| Crystal | Symmetry | Functional | Mean atomic volume [A^3/atom] |
|---|---|---|---|
| Cs3U3NpS8 | R-3m | ML-r2SCAN+rVV10 | 31.3 |
| Ta<sub>4</sub>Cr<sub>3</sub>GaC<sub>4</sub> | P4/mnc | ML-r2SCAN | 12.0 |
| CsAl<sub>8</sub>SnP<sub>2</sub>Sb<sub>7</sub> | R3m | ML-r2SCAN | 29.3 |
| Hg(HF)2(NF6)2 | P21 | ML-r2SCAN+rVV10 | 12.4 |
| Y<sub>2</sub>TiIn | Immm | ML-r2SCAN | 26.0 |
| SrReAlScN<sub>2</sub> | P2<sub>1</sub>/m | ML-PBEsol | 15.1 |
| lead phosphate (Pb<sub>3</sub>(PO<sub>4</sub>)<sub>2</sub>) | R-3m | ML-r2SCAN | 13.9 |
| Sr6FeP2N | Pna21 | ML-r2SCAN+rVV10 | 28.1 |